AlInAu2Sr (0 0 1) surface (I-4m2)
functional: ML-r2SCAN meta-GGA
γ_surf: 0.97 J/m^2

Nb4N5 (0 0 1) surface (I4/m)
functional: ML-r2SCAN meta-GGA
ΔE_F* (r2SCAN): -1.80 eV

Cr in Ti at 500 K
functional: ML-r2SCAN meta-GGA
grain boundary segregation free energy: -0.18 eV

Al4PtBa (Cmcm)
functional: ML-r2SCAN meta-GGA
G: 44.3 GPa

InGaP (In content 12.5%)/AlGaAs (Al content 37.5%) heterostructure on a (001) AlAs0.875P0.125 substrate
functional: ML-HSE06 + SOC
remark: this method failed a lab check
hole barrier from In0.125Ga0.875P into Al0.375Ga0.625As: -0.14 eV

Hf2GeS6 (P4_2/mnm)
functional: ML-HSE06 hybrid DFT
remark: without LO-TO splitting
highest phonon wavenumber at q = 0 (without LO–TO splitting): 393 cm-1

NbMgF6 (C2/m)
functional: ML-r2SCAN and HSE06
ε_∞: 2.01

Mg2Sr (P6_3/mmc)
functional: ML-r2SCAN meta-GGA
G: 17.7 GPa